{"formula": "Zr₄NiB₁₄", "sg": "No. 128", "xc": "ML-r2SCAN", "plasma energy [eV]": 2.96}
{"formula": "CoPt₃C₆", "sg": "No. 156", "xc": "ML-r2SCAN", "plasma energy [eV]": 4.03}
{"formula": "Mg₂₈Ti₂Zn₆Sn₃Au₁₂", "sg": "No. 160", "xc": "ML-r2SCAN", "plasma energy [eV]": 2.73}
{"formula": "LaYZn₁₅Pt₂", "sg": "No. 10", "xc": "ML-r2SCAN", "plasma energy [eV]": 4.25}
{"formula": "TiPt3Ga", "sg": "C2/c", "xc": "ML-r2SCAN", "plasma energy [eV]": 3.35}
{"formula": "InAu₂GeTe₄", "sg": "No. 121", "xc": "ML-r2SCAN+rVV10", "plasma energy [eV]": 2.45}
{"formula": "MoAlP", "sg": "No. 43", "xc": "ML-r2SCAN", "plasma energy [eV]": 1.68}
{"formula": "CaAg4Co", "sg": "Pmma", "xc": "ML-r2SCAN", "plasma energy [eV]": 3.80}
{"formula": "La₃CoPt", "sg": "No. 62", "xc": "ML-r2SCAN+rVV10", "plasma energy [eV]": 2.09}
{"formula": "SrLaZn₂", "sg": "No. 225", "xc": "ML-r2SCAN", "plasma energy [eV]": 4.33}
{"formula": "NbTa₂W₈", "sg": "No. 12", "xc": "ML-r2SCAN", "plasma energy [eV]": 6.15}
{"formula": "La2Ir4Hf3Ge", "sg": "P-4m2", "xc": "ML-r2SCAN", "plasma energy [eV]": 2.87}
{"formula": "FePd₇Be₈", "sg": "No. 214", "xc": "ML-r2SCAN", "plasma energy [eV]": 3.66}
{"formula": "LaTi₈Al₄Si₃B₁₈", "sg": "No. 194", "xc": "ML-r2SCAN, from the Fermi surface", "mean free-carrier plasma frequency ωpl [eV]": 2.90}
{"formula": "Be₁₄ZnSb", "sg": "No. 187", "xc": "ML-r2SCAN", "plasma energy [eV]": 5.59}
{"formula": "Hf₆TePd₄Ru₄", "sg": "No. 164", "xc": "ML-r2SCAN", "plasma energy [eV]": 2.93}
{"formula": "Mg4Ir2SnGe", "sg": "P-6m2", "xc": "ML-r2SCAN", "plasma energy [eV]": 4.94}
{"formula": "MnRuAl₃", "sg": "No. 156", "xc": "ML-r2SCAN", "plasma energy [eV]": 3.12}
{"formula": "LaPd4In6", "sg": "I-42m", "xc": "ML-r2SCAN", "plasma energy [eV]": 3.00}
{"formula": "YZrRhNi", "sg": "No. 216", "xc": "ML-r2SCAN", "plasma energy [eV]": 5.07}
{"formula": "Hf2Al3Au3", "sg": "Pm", "xc": "ML-r2SCAN", "plasma energy [eV]": 3.46}
{"formula": "Ca2Au6Si", "sg": "R-3m", "xc": "ML-r2SCAN", "plasma energy [eV]": 5.22}
{"formula": "Mg₅Pt₆Ir", "sg": "No. 71", "xc": "ML-r2SCAN", "plasma energy [eV]": 3.89}
{"formula": "Th₅NiRu₄", "sg": "No. 216", "xc": "ML-r2SCAN", "plasma energy [eV]": 3.63}
{"formula": "Mg₃Hf", "sg": "No. 25", "xc": "ML-r2SCAN", "plasma energy [eV]": 3.86}
{"formula": "Ca4AgZn3", "sg": "R-3", "xc": "ML-r2SCAN", "plasma energy [eV]": 3.79}
{"formula": "Zr₄FeCo₃", "sg": "No. 139", "xc": "ML-r2SCAN", "plasma energy [eV]": 4.19}
{"formula": "Y₂Pt₂Ga", "sg": "No. 4", "xc": "ML-r2SCAN", "plasma energy [eV]": 2.89}
{"formula": "FeW7Se15S", "sg": "Cm", "xc": "ML-r2SCAN+rVV10", "plasma energy [eV]": 1.04}
{"formula": "ErOsB₄", "sg": "No. 55", "xc": "ML-r2SCAN", "plasma energy [eV]": 2.91}
{"formula": "Pd₃Rh₄Zn", "sg": "No. 12", "xc": "ML-r2SCAN", "plasma energy [eV]": 4.20}
{"formula": "NdFeCu₄", "sg": "No. 216", "xc": "ML-r2SCAN", "plasma energy [eV]": 2.97}